crystal & theory & remark & electron barrier [eV] \\
\hline
Zr2Cu on 3C-SiC(001) & ML-r2SCAN with HSE06 band edges & this method failed a lab check & 0.27 \\
interface between NbZn$_3$ and Ga$_2$AsP (110) & ML-r2SCAN with HSE06 band edges & this method failed a lab check & 1.01 \\
interface between HfNi$_2$Ga and AlSb (110) & ML-r2SCAN with HSE06 band edges & this method failed a lab check & 0.82 \\
interface between Sc$_3$RuC$_4$ and InAlAs$_2$ (110) & ML-r2SCAN with HSE06 band edges & this method failed a lab check & 0.30 \\
NbPt2 on Si(111) & ML-r2SCAN with HSE06 band edges & this method failed a lab check & 0.68 \\
IrSn2 on Ge(111) & ML-r2SCAN with HSE06 band edges & this method failed a lab check & 0.70 \\
interface between ScPt$_3$ and CdZnTe$_2$ (001) & ML-r2SCAN with HSE06 band edges & this method failed a lab check & 0.73 \\
interface between PdSn$_3$ and β-Ga$_2$O$_3$ (100) & ML-r2SCAN with HSE06 band edges & this method failed a lab check & 0.65 \\
interface between WC and SiGe (001) & ML-r2SCAN with HSE06 band edges & this method failed a lab check & 0.66 \\
Y2C on β-Ga2O3(001) & ML-r2SCAN with HSE06 band edges & this method failed a lab check & -0.06 \\
TiZn2 on AlGaSb2(110) & ML-r2SCAN with HSE06 band edges & this method failed a lab check & 0.38 \\
interface between TiGa$_3$ and InGaAs$_2$ (001) & ML-r2SCAN with HSE06 band edges & this method failed a lab check & -0.10 \\
interface between Sc$_5$Si$_3$ and Si (110), with interfacial Sc & ML-r2SCAN with HSE06 band edges & this method failed a lab check & 0.21 \\
interface between TiRu and BAs (001) & ML-r2SCAN with HSE06 band edges & this method failed a lab check & 1.14 \\
interface between TiB and AlP (001) & ML-r2SCAN with HSE06 band edges & this method failed a lab check & 0.56 \\
interface between Be and c-BN (110) & ML-r2SCAN with HSE06 band edges & this method failed a lab check & 2.89 \\